All values below are estimates from a machine-learned model of what the named method would give, not calculations or measurements. Some random noise has been added.

The predicted dopant segregation energy (positive if the dopant prefers the semiconductor interior to every interface site) for an extra Cu atom between lattice sites at the interface that Ge(111) forms with Zr2Si (remark: an idealized interface), using surrogate r2SCAN, is -2.6 eV.
The surrogate r2SCAN number for the interface segregation energy of the amorphous Si0.9Ge0.1O2/Si(001) interface with one Ti atom in an interstitial position (remark: an idealized interface; a learned potential made the glass) is -0.78 eV.
Surrogate r2SCAN predicts the interfacial dopant segregation energy for substitutional N on the Si site at the TiSi/SiGe(110) interface (remark: an idealized interface) to be -3.08 eV.
For the dopant segregation energy for a single Cl interstitial at the interface between FeGe and Ge(001) (remark: an idealized interface), the surrogate r2SCAN value is about -2.9 eV.
The surrogate r2SCAN result for the segregation energy (final minus initial energy as the dopant leaves the semiconductor interior for the best interface site) of the F_i defect at the interface of Si(001) with an overlayer of amorphous Ga2O3 (remark: an idealized interface; a learned potential made the glass) is -1.93 eV.
Here the energy of segregation (dopant at the optimal interface site minus dopant in the semiconductor) for B on a host lattice site at an interface site in the ZrNi2Si2 (relaxed from COD 1530965)/Si(001) stack (remark: an idealized interface) is given by surrogate r2SCAN as -0.6 eV.
According to surrogate r2SCAN, the segregation energy (dopant energy at the best interface site minus that inside the semiconductor) for the alpha-FeSi2/Si(001) interface with a single Be atom replacing Si (remark: an idealized interface) equals -2.21 eV.
For reference, the surrogate r2SCAN interfacial segregation energy for interstitial Cu at the interface of Si(111) with an overlayer of In (remark: an idealized interface) is -1.2 eV.
Question: For an interface between Ti2Ga3 and Ge(111) containing the S_i defect (remark: an idealized interface), what is the interfacial segregation energy (energy at the preferred interface site, taking the semiconductor interior as zero) in surrogate r2SCAN? Answer: -2.5 eV.
Applied to the Sb-on-Si substitution at the interface of Si(110) with an overlayer of YC2 (relaxed from COD 1532420) (remark: an idealized interface), surrogate r2SCAN gives the interfacial segregation energy as -1.4 eV.
What does surrogate r2SCAN give for the segregation energy (energy change on moving the dopant from inside the semiconductor to its most stable interface site) of Sn substituting for Si at the Sb/Si(001) interface (remark: an idealized interface)? -0.7 eV.
When an extra Na atom between lattice sites at the interface of Si(111) with an overlayer of V3Ge (remark: an idealized interface) is treated with surrogate r2SCAN, the segregation energy (best interface site versus semiconductor bulk, negative values favour pile-up) is -0.8 eV.
For the interfacial dopant segregation energy of the O interstitial at the interface of BeAu on Si(111) (remark: an idealized interface), surrogate r2SCAN yields -0.6 eV.
The best-site segregation energy (interface minus semiconductor interior) obtained with surrogate r2SCAN for a single Se atom replacing Si at an interface site in the Ni2Ge (Co2Si type)/Si(110) stack (remark: an idealized interface) is -1.9 eV.
